These calculated values have been blurred a little, so none is exact

We ran approximate DFT-HSE06 on a defect pair of a vacant Hf site and S incorporated on the O sublattice in monoclinic hafnium(IV) oxide (P2_1/c, monoclinic) (remark: S_O–v_Hf(0) can rearrange into a lower defect; S_O–v_Hf can rearrange into a lower defect) and found that its (0/2−) defect level above the top of the valence band is 3.16 eV.